Surrogate-model predictions

Within ML-predicted r2SCAN+rVV10, hexagonal LaSeF (0001)/cubic Li<sub>2</sub>Se (111) is found to have a work of separation W<sub>sep</sub> of 0.65 J/m².
hexagonal Ru<sub>7</sub>B<sub>3</sub> (10-10)/hexagonal MoC (10-10) was studied in ML-predicted r2SCAN+rVV10, where its work of separation W<sub>sep</sub> equals 4.76 J/m².